Surrogate-model predictions (not simulated directly)

1. Co2Al4O9 (Pbam): ML-r²SCAN E_bind of the hole polaron 337 meV
2. Sb14Te7As2Se17 (P21/c, #14): ML-r2SCAN+rVV10 and r2SCAN E_bind of the hole polaron 15.0 meV
3. BaYAgSe2O (Cmcm, #63): ML-r2SCAN+rVV10 and r2SCAN E_bind of the hole polaron 54 meV
4. Ag2CdGeTe4 (I-42m, #121): ML-r2SCAN+rVV10 and r2SCAN E_bind of the hole polaron 4.2 meV